# Values estimated by a neural network for possibly hypothetical materials

Compound, Symmetry, Case, Theory, Formation energy E_f [eV]
CuNi2Ga, Fm-3m, "neutral Vac(Cu), copper-rich environment", ML-r2SCAN meta-GGA, 0.85